Surrogate-model predictions

Q: What does ML-estimated DFT-HSE06 give for Br on O's site next to interstitial Cu in HfO2 in Pca21?
A: The E_b (energy cost of separating the pair) for Br_O⁺ + Cu_i²⁺ → (Br_O-Cu_i)³⁺ is -0.08 eV.

Q: What does ML-predicted DFT-HSE06 give for Ga-site B paired with Cu in an interstitial position (B_Ga–Cu_i) in GaN?
A: The E_b (energy cost of separating the pair) for B_Ga⁰ + Cu_i⁻ → (B_Ga-Cu_i)⁻ is 1.18 eV.

Task: estimate the ML-DFT-HSE06 result for Zn-site Na paired with Zn-site Na (Na_Zn–Na_Zn) in zinc-blende ZnS.
Answer: E_b (energy cost of separating the pair) for Na_Zn⁻ + Na_Zn⁻ + h⁺ → (Na_Zn-Na_Zn)⁻ -0.03 eV

Q: What does ML-estimated DFT-HSE06 give for Cl in an interstitial position paired with Li in an interstitial position (Cl_i–Li_i) in GaAs?
A: The E_b (energy cost of separating the pair) for Cl_i⁺ + Li_i⁺ → (Cl_i-Li_i)²⁺ is 0.01 eV.

Q: What does ML-estimated DFT-HSE06 give for O-site S paired with Li in an interstitial position (S_O–Li_i) in cubic In2O3?
A: The E_b (energy cost of separating the pair) for S_O⁰ + Li_i⁺ → (S_O-Li_i)⁺ is 0.06 eV.

Q: What does ML-DFT-HSE06 give for Y-site In paired with Y-site Zn (In_Y–Zn_Y) in C-type Y2O3?
A: The E_b (energy cost of separating the pair) for n-type limit, E_F = E_c is -0.57 eV.

Task: estimate the surrogate DFT-HSE06 result for O-site C paired with Hf-site Sr (C_O–Sr_Hf) in monoclinic HfZrO4 in Pc, #7 (ordered alloy structure).
Answer: E_b (energy cost of separating the pair) for n-type limit, E_F = E_c -1.28 eV

Task: estimate the surrogate DFT-HSE06 result for P on O's site next to Zr on Ge's site in rutile GeO2 in P42/mnm.
Answer: E_b (energy cost of separating the pair) for P_O⁰ + Zr_Ge⁰ → (P_O-Zr_Ge)⁰ -0.28 eV

Task: estimate the estimated DFT-HSE06 result for N-site F paired with N-site O (F_N–O_N) in h-BN.
Answer: E_b (energy cost of separating the pair) for neutral defects 1.39 eV

Q: What does estimated DFT-HSE06 give for Ga-site C paired with Ga-site Hf (C_Ga–Hf_Ga) in beta-Ga2O3 in C2/m, #12?
A: The E_b (energy cost of separating the pair) for C_Ga²⁺ + Hf_Ga⁺ → (C_Ga-Hf_Ga)³⁺ is -0.32 eV.

Task: estimate the ML-DFT-HSE06 result for Si-site Cd paired with Si-site Sn (Cd_Si–Sn_Si) in hafnon (HfSiO4).
Answer: E_b (energy cost of separating the pair) for p-type limit, E_F = E_v -0.13 eV

Q: What does ML-estimated DFT-HSE06 give for Al on Sc's site next to interstitial Mn in cubic Sc2O3 in Ia-3?
A: The E_b (energy cost of separating the pair) for Al_Sc⁰ + Mn_i⁰ → (Al_Sc-Mn_i)⁰ is 0.53 eV.

Task: estimate the estimated DFT-HSE06 result for Si-site Mg paired with F in an interstitial position (Mg_Si–F_i) in 4H-SiC in P6_3mc, #186.
Answer: E_b (energy cost of separating the pair) for Mg_Si²⁻ + F_i⁻ → (Mg_Si-F_i)³⁻ -0.52 eV

Task: estimate the estimated DFT-HSE06 result for Ga-site B paired with Ga-site P (B_Ga–P_Ga) in GaSb.
Answer: E_b (energy cost of separating the pair) for B_Ga⁰ + P_Ga⁰ → (B_Ga-P_Ga)⁰ 0.12 eV

Task: estimate the estimated DFT-HSE06 result for In-site Ag paired with In-site Sc (Ag_In–Sc_In) in monoclinic InGaZnO4 in P2/m, #10 (ordered alloy structure).
Answer: E_b (energy cost of separating the pair) for Ag_In⁻ + Sc_In⁰ → (Ag_In-Sc_In)⁻ 0.14 eV

Task: estimate the ML-DFT-HSE06 result for O-site C paired with Cu-site W (C_O–W_Cu) in cuprite Cu2O.
Answer: E_b (energy cost of separating the pair) for n-type limit, E_F = E_c 1.14 eV

Task: estimate the surrogate DFT-HSE06 result for Cu in an interstitial position paired with Ni in an interstitial position (Cu_i–Ni_i) in sapphire (Al2O3).
Answer: E_b (energy cost of separating the pair) for E_F = E_v + E_g/2 0.18 eV

Q: What does surrogate DFT-HSE06 give for Al on Cd's site next to a vacancy of Te in zinc-blende CdTe in F-43m?
A: The E_b (energy cost of separating the pair) for p-type limit, E_F = E_v is -0.7 eV.

Q: What does ML-estimated DFT-HSE06 give for C on Zr's site next to Ti on Zr's site in ZrSiO4 in I41/amd?
A: The E_b (energy cost of separating the pair) for C_Zr⁺ + Ti_Zr⁰ → (C_Zr-Ti_Zr)⁺ is 0.34 eV.

Task: estimate the ML-DFT-HSE06 result for O-site C paired with Be in an interstitial position (C_O–Be_i) in ZnO.
Answer: E_b (energy cost of separating the pair) for neutral defects 2.51 eV

Q: What does estimated DFT-HSE06 give for In-site Hf paired with a P self-interstitial (Hf_In–P_i) in InP?
A: The E_b (energy cost of separating the pair) for E_F = E_v + E_g/2 is 0.12 eV.

Task: estimate the ML-DFT-HSE06 result for Si-site Al paired with Si-site Cd (Al_Si–Cd_Si) in α-quartz SiO2.
Answer: E_b (energy cost of separating the pair) for Al_Si⁺ + Cd_Si⁺ → (Al_Si-Cd_Si)²⁺ 1.07 eV

Q: What does estimated DFT-HSE06 give for a substitutional P dopant paired with Cr in an interstitial position (P_C–Cr_i) in cubic C in Fd-3m, #227?
A: The E_b (energy cost of separating the pair) for neutral defects is 2.56 eV.

Task: estimate the ML-DFT-HSE06 result for a substitutional In dopant paired with a substitutional Zn dopant (In_Si–Zn_Si) in Si.
Answer: E_b (energy cost of separating the pair) for In_Si⁰ + Zn_Si⁰ → (In_Si-Zn_Si)⁰ 1.47 eV

Q: What does ML-DFT-HSE06 give for Al-site Ca paired with N-site Cl (Ca_Al–Cl_N) in AlN?
A: The E_b (energy cost of separating the pair) for Ca_Al⁻ + Cl_N⁺ → (Ca_Al-Cl_N)⁰ is 0.95 eV.

Task: estimate the estimated DFT-HSE06 result for Hf on Sn's site next to Zr on Sn's site in α-SnO in P4/nmm.
Answer: E_b (energy cost of separating the pair) for Hf_Sn⁰ + Zr_Sn⁰ → (Hf_Sn-Zr_Sn)⁰ 0.06 eV

Task: estimate the ML-predicted DFT-HSE06 result for O-site P paired with Cu in an interstitial position (P_O–Cu_i) in tetragonal rutile SnO2.
Answer: E_b (energy cost of separating the pair) for neutral defects 1.73 eV

Task: estimate the ML-estimated DFT-HSE06 result for Ga-site Si paired with Mn in an interstitial position (Si_Ga–Mn_i) in GaP.
Answer: E_b (energy cost of separating the pair) for Si_Ga⁺ + Mn_i⁺ → (Si_Ga-Mn_i)²⁺ -0.25 eV

Task: estimate the ML-estimated DFT-HSE06 result for W-site Mg paired with W-site Nb (Mg_W–Nb_W) in 2H-WS2 in P6_3/mmc, #194.
Answer: E_b (energy cost of separating the pair) for Mg_W⁰ + Nb_W⁻ → (Mg_W-Nb_W)⁻ 0.28 eV

Q: What does ML-predicted DFT-HSE06 give for Li on Mo's site next to Sb on Mo's site in 2H-MoS2 in P63/mmc?
A: The E_b (energy cost of separating the pair) for Li_Mo⁰ + Sb_Mo⁻ + h⁺ → (Li_Mo-Sb_Mo)⁰ is 0.68 eV.

Task: estimate the ML-DFT-HSE06 result for O-site S paired with Ti-site Sn (S_O–Sn_Ti) in antiferrodistortive SrTiO3.
Answer: E_b (energy cost of separating the pair) for n-type limit, E_F = E_c -0.08 eV